Every entry in this file is a machine-learned estimate of what the listed functional would return, not a calculated or measured result. Some random noise has been added.

The estimated r2SCAN+rVV10 data give the relaxed separation work for an interface holding 8.8e14 Mg atoms per square centimetre between Zn(0001) and Ta2C(01-12) (anti-CdI2 structure) (remark: this method has passed no lab check, and failed one on pairs that react) as 1.83 J/m2.
Method: estimated r2SCAN; property: work of separation (relaxed separated slabs minus the joined interface, per unit area, with the impurity on its preferred side); structure: the Ni(001)/LiF(110) (rock salt structure) interface with H impurities at 6.7e14 cm⁻² (remark: not checked against measurements); value: about 0.4 J/m².
Within estimated r2SCAN+rVV10, the relaxed separation work for W(110)/X1 oxyorthosilicate-type La2SiO5(-101) with 6.2e14 H atoms per square centimetre between film and substrate (remark: this method failed a lab check: a work of adhesion's change between two substrates) comes to 1.06 J/m2.
When HfN(110) (rock salt structure) covered first with Cr at a dose of 1.4e15 cm^-2 and then with Nb(110) (remark: not checked against measurements) is treated with estimated r2SCAN, the relaxed work of separation (cost per unit area of detaching the film, with the impurity on the more favourable face) is 4.4 J/m².
System: the interface between Ta(110) and HfO2(001) (baddeleyite structure) containing O at 7.6 atoms per nm² (remark: this method failed a lab check: a work of adhesion's change between two substrates); functional: estimated r2SCAN+rVV10; relaxed work of adhesion: 2.2 J/m2.
When the interface between RuAl(110) and Y-ended YB2(11-21) (aluminium diboride structure) containing 0.33 ML of Ti (remark: not checked against measurements) is treated with estimated r2SCAN, the interfacial work of separation (both surfaces relaxed, impurity retained by the one that binds it more strongly) is about 2.94 J/m².
If estimated r2SCAN is used for Sn(100)/Al-ended V2AlC(0001) (211 MAX structure) with Ti at 3.5 atoms per nm² between film and substrate (remark: not checked against measurements), the resulting work of separation is 1.6 J/m2.
Modelling CdF2(111) (fluorite structure) covered first with 6.4 atoms/nm² of N and then with Pd(001) (remark: not checked against measurements) with estimated r2SCAN, one finds that the relaxed separation energy per unit area is about 0.5 J/m².
What does estimated r2SCAN give for the relaxed work of separation of Pd(001) on C-ended tungsten carbide-type WC(0001) with 9.1e14 C atoms per square centimetre where the two meet (remark: not checked against measurements)? about 2.5 J/m2.
For reference, the estimated r2SCAN work of separation for the Cr(110)/TiSi-ended Mn5Si3-type Ti5Si3(10-11) boundary decorated with B at a dose of 5.7e14 cm^-2 (remark: not checked against measurements) is 4.4 J/m².
[estimated r2SCAN] The film-substrate work of separation (including relaxation, with the impurity remaining on the surface where it is more stable) for Ni(111) bonded to lithium niobate-type LiTaO3(11-20) with a sheet density of 1.1e15 O atoms per cm² in between (remark: not checked against measurements) is about 0.10 J/m2.
Based on estimated r2SCAN, the work of separation after relaxation for the Mo(110)/zircon-type ScPO4(100) interface after the addition of O at an areal density of 7.9 nm^-2 (remark: not checked against measurements) is estimated at about 0.46 J/m².
Entry for Pt(111) deposited over P at a coverage of 0.50 ML on rutile-type TiO2(110) (remark: this method failed a lab check: a work of adhesion's change between two substrates): estimated r2SCAN+rVV10 relaxed separation energy per unit area = about 1.1 J/m².
Entry for TiAl(101) bonded to ZrO2-ended BaZrO3(001) (cubic perovskite structure) with 10.8 atoms of S per square nanometre in between (remark: not checked against measurements): estimated r2SCAN work of separation (relaxed, with the impurity staying on whichever surface gives the lower energy) = 0.2 J/m2.
For an interface holding 4.1e14 H atoms per square centimetre between Cu(111) and TiSi-ended Ti5Si3(10-11) (Mn5Si3 structure) (remark: not checked against measurements), the relaxed separation energy per unit area at the estimated r2SCAN level of theory is 2.5 J/m2.
